ZnGa4Sb4Se in R3m was studied in ML-r2SCAN+rVV10, where its conduction-band effective mass parallel to the ab plane equals 0.05 m_e.
Na2YGaCl6 in R3 was studied in ML-r2SCAN+rVV10, where its conduction-band effective mass parallel to the ab plane equals 2.3 m_e.